# Properties predicted by machine learning for possibly hypothetical materials

Task: estimate the ML-DFT-r2SCAN result for NaLiV2Mo2O12 (C2).
Answer: vibrational free energy (100 K) 71.2 meV/atom

Task: estimate the ML-DFT-r2SCAN result for MgW2Ge2 (I4/mmm).
Answer: vibrational free energy (100 K) 29.9 meV/atom

Q: What does ML-r2SCAN+rVV10 give for Sc3As5Se12 (Pm)?
A: The vibrational free energy (100 K) is 21.1 meV/atom.

Q: What does ML-r2SCAN+rVV10 give for Ba3InSe4I (P-1)?
A: The vibrational free energy (100 K) is 8.5 meV/atom.

Task: estimate the ML-r2SCAN+rVV10 result for Hf3Pt5SeS14O (Cm).
Answer: vibrational free energy (100 K) 41.6 meV/atom

Q: What does ML-DFT-r2SCAN give for NaBO2 (sodium metaborate) (R-3m)?
A: The vibrational free energy (100 K) is 98.1 meV/atom.

Q: What does ML-r2SCAN+rVV10 give for Sr5Bi2Te2S6 (P-3m1)?
A: The vibrational free energy (100 K) is 20.5 meV/atom.

Task: estimate the ML-DFT-r2SCAN result for Lu2Cu4O5 (P1).
Answer: vibrational free energy (100 K) 47.0 meV/atom

Q: What does ML-DFT-r2SCAN give for Ag6P2O5(AsO4)2 (P61)?
A: The vibrational free energy (100 K) is 63.4 meV/atom.

Task: estimate the ML-DFT-r2SCAN result for Cd3ZnS4 (P-43m).
Answer: vibrational free energy (100 K) 27.9 meV/atom

Q: What does ML-DFT-r2SCAN give for Ba3Ca3Nb4Zn2O18 (P-3m1)?
A: The vibrational free energy (100 K) is 56.1 meV/atom.

Q: What does ML-DFT-r2SCAN give for Lu8Ta2Pd2O21 (Cc)?
A: The vibrational free energy (100 K) is 61.5 meV/atom.